Machine-learning estimates for possibly hypothetical materials

ML-r2SCAN+rVV10 gives a Pt(001) coating on TiSi-ended Ti5Si3(10−11) (Mn5Si3 structure) (remark: this method failed a lab check) a work of separation W_sep of 5.31 J m⁻².
ML-r2SCAN+rVV10 predicts that Cu(111) on Ga2O3(01−12) (corundum structure) (remark: this method failed a lab check) has a work of separation W_sep of 1.42 J m⁻².
ML-r2SCAN+rVV10 gives Rh(001) on Mo-ended Mo3Si(110) (A15 structure) (remark: this method failed a lab check) a work of separation W_sep of 5.50 J m⁻².
ML-r2SCAN+rVV10 predicts that a Pt(111) coating on Ta-ended Ta2N(0001) (ε-Fe2N structure) (remark: this method failed a lab check) has a work of separation W_sep of 6.21 J m⁻².
ML-r2SCAN+rVV10 predicts that a Rh(001) coating on Mo-ended MoB2(0001) (rhombohedral MoB2 structure) (remark: this method failed a lab check) has a work of separation W_sep of 5.96 J m⁻².
ML-r2SCAN+rVV10 predicts that Al(111) on Ni2B(112) (CuAl2 structure) (remark: this method failed a lab check) has a work of separation W_sep of 3.58 J m⁻².
ML-r2SCAN+rVV10 gives a Pd(111) coating on Co-ended CoSi(111) (FeSi structure) (remark: this method failed a lab check) a work of separation W_sep of 3.85 J m⁻².
ML-r2SCAN+rVV10 gives a Cu3Au(111) coating on B-ended Mo2B(001) (CuAl2 structure) (remark: this method failed a lab check) a work of separation W_sep of 3.25 J m⁻².
ML-r2SCAN+rVV10 predicts that a Tl(0001) coating on PtCoO2(01−12) (delafossite structure) (remark: this method failed a lab check) has a work of separation W_sep of 1.43 J m⁻².
ML-r2SCAN+rVV10 gives Ba(110) on In2O3(110) (bixbyite structure) (remark: this method failed a lab check) a work of separation W_sep of 2.28 J m⁻².
ML-r2SCAN+rVV10 gives Sb(0001) on Zr-ended CaZrO3(010) (orthorhombic perovskite structure) (remark: this method failed a lab check) a work of separation W_sep of 0.43 J m⁻².
ML-r2SCAN+rVV10 gives a Ru(0001) coating on PdSi(111) (MnP structure) (remark: this method failed a lab check) a work of separation W_sep of 3.96 J m⁻².